Estimates for ideal, clean interfaces

Zr (0001) bonded to ZrC (001) (rock salt structure)
functional: ML-estimated r²SCAN+rVV10
remark: this method has passed no lab check, and failed one on pairs that react
reversible work per unit area to separate the interface into two free surfaces: 3 J/m^2

P4/nmm PbClF (001)/R-3m LaCuO2 (01-12)
functional: ML-estimated r²SCAN+rVV10
work per unit area to separate the interface into two free surfaces: 0.5 J/m^2

F-43m BP(110) on R-3m RbNdSe2(10-14)
functional: ML-estimated r²SCAN+rVV10
work per unit area to separate the interface into two free surfaces: 0.6 J/m^2

P4/mmm CuAu (101)/I4/mmm In (101)
functional: ML-estimated r²SCAN+rVV10
work per unit area to separate the interface into two free surfaces: 1.8 J/m^2

Fm-3m Ag (111)/F-43m GaN (110)
functional: ML-estimated r²SCAN+rVV10
remark: this method failed a lab check: work of separation
work per unit area to separate the interface into two free surfaces: 1.3 J/m^2

Fm-3m TbAs(100) on Pmmn Cu3Sn(001)
functional: ML-estimated r²SCAN+rVV10
work per unit area to separate the interface into two free surfaces: 1.2 J/m^2

Pm-3m TbZn (100)/Pnma GeS (001)
functional: ML-estimated r²SCAN+rVV10
remark: this method failed a lab check: work of separation
work per unit area to separate the interface into two free surfaces: 3.5 J/m^2

P4/mmm FePd (001)/Pnma TcP3 (100)
functional: ML-estimated r²SCAN+rVV10
remark: this method failed a lab check: work of separation
work per unit area to separate the interface into two free surfaces: 3.9 J/m^2

Pnma Pt3Ge2(001) on Fm-3m Li2Se(111)
functional: ML-estimated r²SCAN+rVV10
remark: this method failed a lab check: work of separation
work per unit area to separate the interface into two free surfaces: 0.6 J/m^2

Pnma Pt2Ge3 (100)/Pm-3m SrMg (110)
functional: ML-estimated r²SCAN+rVV10
work per unit area to separate the interface into two free surfaces: 2.5 J/m^2

Im-3m Cs (100)/I-42d AgGaSe2 (101)
functional: ML-estimated r²SCAN+rVV10
remark: this method failed a lab check: work of separation
work per unit area to separate the interface into two free surfaces: 1.1 J/m^2

Y(0001) on RhSi(001) (FeSi structure)
functional: ML-estimated r²SCAN+rVV10
remark: this method has passed no lab check, and failed one on pairs that react
reversible work per unit area to separate the interface into two free surfaces: 3.4 J/m^2